Estimates for ideal, clean interfaces

With estimated r2SCAN+rVV10, we obtain for I4/mcm Fe2B(001) on Fm-3m ZrN(100) a work per unit area to separate the interface into two free surfaces of 2.64 J m⁻². Calculations on Fm-3m Co2FeGa(100) on Fm-3m Pt(111) with estimated r2SCAN+rVV10 yield a work per unit area to separate the interface into two free surfaces of 4.94 J m⁻². Calculations on P-62m Pt2Ge(10-10) on Pm-3n V3Sb(100) with estimated r2SCAN+rVV10 yield a work per unit area to separate the interface into two free surfaces of 4.32 J m⁻². With estimated r2SCAN+rVV10, we obtain for P21/c Co2Al9(001) on Pm-3m RbCaF3(110) (remark: this method failed a lab check: work of separation) a work per unit area to separate the interface into two free surfaces of 0.9 J m⁻². Calculations on P-31c Ti3O(0001) on Pm-3m YAg(111) with estimated r2SCAN+rVV10 yield a work per unit area to separate the interface into two free surfaces of 3.13 J m⁻². With estimated r2SCAN+rVV10, we obtain for PmPo (100) on a 4H silicon carbide (11-20) substrate (remark: this method failed a lab check: work of separation) a work per unit area to separate the interface into two free surfaces of 1.64 J m⁻². Calculations on platinum (111) on a KHoS2 (10-14) substrate with estimated r2SCAN+rVV10 (remark: this method failed a lab check: work of separation) yield a work per unit area to separate the interface into two free surfaces of 1.48 J m⁻². With estimated r2SCAN+rVV10, we obtain for niobium carbide (100) on a SrSn (001) substrate a work per unit area to separate the interface into two free surfaces of 1.05 J m⁻². Calculations on zirconium monosilicide (010) on a Nb5Te4 (110) substrate with estimated r2SCAN+rVV10 yield a work per unit area to separate the interface into two free surfaces of 1.27 J m⁻². Calculations on Ni(001) on Ta-ended TaB2(0001) (aluminium diboride structure) with estimated r2SCAN+rVV10 (remark: this method has passed no lab check, and failed one on pairs that react) yield a reversible work per unit area to separate the interface into two free surfaces of 5.43 J m⁻². With estimated r2SCAN+rVV10, we obtain for gallium arsenide (100) on a Ba2OTe (001) substrate a work per unit area to separate the interface into two free surfaces of 0.51 J m⁻². Calculations on Ti2GaC (0001) on a V2B3 (010) substrate with estimated r2SCAN+rVV10 yield a work per unit area to separate the interface into two free surfaces of 4.47 J m⁻². Calculations on trinickel silicide (111) on a magnesium (0001) substrate with estimated r2SCAN+rVV10 yield a work per unit area to separate the interface into two free surfaces of 2.64 J m⁻². With estimated r2SCAN+rVV10, we obtain for NaTmS2 (10-14) on a copper tantalum selenide (100) substrate a work per unit area to separate the interface into two free surfaces of 0.8 J m⁻². With estimated r2SCAN+rVV10, we obtain for niobium arsenide (103) on a Ba4As2O (001) substrate (remark: this method failed a lab check: work of separation) a work per unit area to separate the interface into two free surfaces of 0.83 J m⁻². With estimated r2SCAN+rVV10, we obtain for P6/mmm TiB2(0001) on F-43m SiC(111)A (remark: this method failed a lab check: work of separation) a work per unit area to separate the interface into two free surfaces of 5.4 J m⁻². Calculations on P63mc CdS(10-10) on Pmn21 Cu2CdSiSe4(010) with estimated r2SCAN+rVV10 yield a work per unit area to separate the interface into two free surfaces of 0.81 J m⁻². With estimated r2SCAN+rVV10, we obtain for P2/c LuTaO4(010) on R-3m BaNiF6(10-10) a work per unit area to separate the interface into two free surfaces of 0.69 J m⁻². Calculations on tin selenide (100) (Pnma) on a lithium fluoride (100) substrate with estimated r2SCAN+rVV10 yield a work per unit area to separate the interface into two free surfaces of 0.28 J m⁻². With estimated r2SCAN+rVV10, we obtain for strontium hafnate (001) with an osmium (0001) overlayer (remark: this method failed a lab check: a work of adhesion's change between two substrates) a reversible work per unit area to separate the interface into two free surfaces of 1.47 J m⁻². Calculations on C2 Ni5Ge3(100) on Pm-3m TiTc(110) with estimated r2SCAN+rVV10 yield a work per unit area to separate the interface into two free surfaces of 4.14 J m⁻². With estimated r2SCAN+rVV10, we obtain for bismuth (01-12) on a pentaniobium trisilicide (110) substrate a work per unit area to separate the interface into two free surfaces of 2.5 J m⁻². With estimated r2SCAN+rVV10, we obtain for palladium monosilicide (111) on a cadmium silicon arsenide (110) substrate (remark: this method failed a lab check: work of separation) a work per unit area to separate the interface into two free surfaces of 1.49 J m⁻². Calculations on I4/mmm In(101) on P21/c NdS2(100) with estimated r2SCAN+rVV10 (remark: this method failed a lab check: work of separation) yield a work per unit area to separate the interface into two free surfaces of 0.67 J m⁻². With estimated r2SCAN+rVV10, we obtain for rhodium silicide (111) on a potassium telluride (111) substrate (remark: this method failed a lab check: work of separation) a work per unit area to separate the interface into two free surfaces of 0.84 J m⁻². With estimated r2SCAN+rVV10, we obtain for aluminum (111) on a Co2MnSn (111) substrate a work per unit area to separate the interface into two free surfaces of 3.99 J m⁻². With estimated r2SCAN+rVV10, we obtain for cesium tellurium chloride (100) on a barium hexafluorostannate (10-10) substrate a work per unit area to separate the interface into two free surfaces of 0.34 J m⁻². Calculations on aluminum (100) on a Ba2PdF6 (100) substrate with estimated r2SCAN+rVV10 (remark: this method failed a lab check: work of separation) yield a work per unit area to separate the interface into two free surfaces of 1.09 J m⁻². Calculations on hexagonal niobium nitride (10-10) on an YIr2 (111) substrate with estimated r2SCAN+rVV10 yield a work per unit area to separate the interface into two free surfaces of 2.81 J m⁻². With estimated r2SCAN+rVV10, we obtain for lanthanum monotelluride (100) on a thorium(IV) nitride (0001) substrate (remark: this method failed a lab check: work of separation) a work per unit area to separate the interface into two free surfaces of 1.28 J m⁻². With estimated r2SCAN+rVV10, we obtain for iridium (100) on an YMg (100) substrate a work per unit area to separate the interface into two free surfaces of 4.92 J m⁻². With estimated r2SCAN+rVV10, we obtain for AlTi4N3 (0001) on a Pt2B (0001) substrate a work per unit area to separate the interface into two free surfaces of 6.07 J m⁻².